# Neural-network predictions for real and hypothetical materials

Compound, Functional, Remark, Formation energy per atom [eV/atom]
amorphous Al29Fe27Y26Nb18 oxide, ML-r²SCAN+rVV10, a learned potential made the glass, -3.09
amorphous Ta73Cu21Hf6 oxide, ML-r²SCAN+rVV10, a learned potential made the glass, -2.85
"Lu–In–Se glass (50 at.% Lu, 7 at.% In and 43 at.% Se)", ML-r²SCAN+rVV10, a learned potential made the glass, -1.45
amorphous As35In11Se54, ML-r²SCAN+rVV10, a learned potential made the glass, -0.17
TiAlLaOx glass (Ti:Al:La = 61:27:12), ML-r²SCAN+rVV10, a learned potential made the glass, -3.37
amorphous Zn68As18W14 oxide, ML-r²SCAN+rVV10, a learned potential made the glass, -1.76
"In–Ge–Se glass (40 at.% In, 41 at.% Ge and 19 at.% Se)", ML-r²SCAN+rVV10, a learned potential made the glass, -0.12
amorphous La75Sn25 oxynitride with 18% N, ML-r²SCAN+rVV10, a learned potential made the glass, -2.83